| Formula | Functional | Mass density [g/cm3] |
|---|---|---|
| amorphous Ga10Sb4Te57S29 | an ML model of a learned potential | 5.0 |
| glassy germanium-silicon-sulfur (40 at.% Ge, 10 at.% Si and 50 at.% S) | an ML model of a learned potential | 3.1 |
| glassy Mo–Ge–Si–Te–Se (16 at.% Mo, 26 at.% Ge, 31 at.% Si, 21 at.% Te and 6 at.% Se) | an ML model of a learned potential | 4.4 |
| glassy Si0.41Sc0.26Ta0.17Y0.16Ox | an ML model of a learned potential | 4.2 |
| amorphous Te90La10 oxide | an ML model of a learned potential | 4.9 |
| glassy Si–As–Te–S (16 at.% Si, 12 at.% As, 9 at.% Te and 63 at.% S) | an ML model of a learned potential | 2.4 |
| glassy Ge–As–S (26 at.% Ge, 26 at.% As and 48 at.% S) | an ML model of a learned potential | 3.3 |
| glassy Ge–Sb–Se–S (13 at.% Ge, 17 at.% Sb, 47 at.% Se and 23 at.% S) | an ML model of a learned potential | 4.1 |
| glassy Ge–As–Se (34 at.% Ge, 9 at.% As and 57 at.% Se) | an ML model of a learned potential | 4.3 |
| amorphous Se57Al35Y8 oxide | an ML model of a learned potential | 3.5 |
| amorphous Sb9Si5As46Ga40 | an ML model of a learned potential | 4.9 |
| glassy La0.54Ti0.27Si0.19Ox | an ML model of a learned potential | 5.2 |
| glassy SiAlYOx (Si:Al:Y = 83:10:7) | an ML model of a learned potential | 2.4 |
| amorphous Al42Si32Ti26 oxynitride with 29% N | an ML model of a learned potential | 3.1 |
| glassy Si–Sb–Te–Se (19 at.% Si, 9 at.% Sb, 32 at.% Te and 40 at.% Se) | an ML model of a learned potential | 4.3 |
| amorphous As21Sb16Si4Te59 | an ML model of a learned potential | 5.6 |
| glassy As–Sb–S (6 at.% As, 19 at.% Sb and 75 at.% S) | an ML model of a learned potential | 3.2 |
| glassy silicon yttrium oxynitride (Si0.78Y0.22O1.066N0.549) | an ML model of a learned potential | 3.2 |
| glassy silicon tantalum oxynitride (Si0.85Ta0.15O1.433N0.428) | an ML model of a learned potential | 3.3 |
| glassy silicon tantalum oxynitride (Si0.57Ta0.43O1.959N0.17) | an ML model of a learned potential | 4.4 |
| glassy Ga–As–Te–Se (10 at.% Ga, 16 at.% As, 50 at.% Te and 24 at.% Se) | an ML model of a learned potential | 5.2 |
| amorphous Ga26Sb5Ge5Te51Se13 | an ML model of a learned potential | 5.2 |
| glassy As–Sb–Te–Se (47 at.% As, 5 at.% Sb, 13 at.% Te and 35 at.% Se) | an ML model of a learned potential | 4.7 |
| glassy Ga–Ge–Si–Te–S (4 at.% Ga, 35 at.% Ge, 12 at.% Si, 20 at.% Te and 29 at.% S) | an ML model of a learned potential | 3.8 |